Surrogate-model predictions

With ML-HSE06, we obtain for the V_Si-F_i pair in alpha-quartz SiO2 (remark: shallow levels aren't counted) a E(+1/0) − E_VBM of 1.54 eV.
With ML-predicted HSE06, we obtain for a Fe_i interstitial beside Fe replacing an Al atom in alpha-Al2O3 (space group R-3c) (remark: shallow levels aren't counted) a +2/+1 charge-state transition energy above the VBM of 2.54 eV.